# Machine-learning estimates for known or invented materials

We ran ML-r²SCAN on Sc3Rh3SiP2 [#189] and found that its mean sound speed is 4.10 km/s.
When Ba3Ca3Ga4 [#38] is calculated with ML-r²SCAN, the mean sound speed is 1.91 km/s.
We ran ML-r²SCAN on SmRuGe [P4/nmm] and found that its mean sound speed is 2.65 km/s.
We ran ML-r²SCAN on Ca4Ag3In [#166] and found that its mean sound speed is 2.22 km/s.
When Sc5Pb3 [P63/mcm] is calculated with ML-r²SCAN, the mean sound speed is 2.88 km/s.
When Sr2Cu4AsP3 [#71] is calculated with ML-r²SCAN, the mean sound speed is 3.13 km/s.
When Sm2Co5B4 [#69] is calculated with ML-r²SCAN, the mean sound speed is 4.00 km/s.
When Tm3CoBi3Si2 [#189] is calculated with ML-r²SCAN, the mean sound speed is 2.11 km/s.
We ran ML-r²SCAN+rVV10 on Sr4Ca5Sc3Zn6 [#215] and found that its mean sound speed is 2.46 km/s.
We ran ML-r²SCAN+rVV10 on Na3TaSe3S [#160] and found that its mean sound speed is 1.48 km/s.
We ran ML-r²SCAN on Mn2RhCu [#139] and found that its mean sound speed is 3.24 km/s.
We ran ML-r²SCAN+rVV10 on GeNb2O6 [#15] and found that its mean sound speed is 3.79 km/s.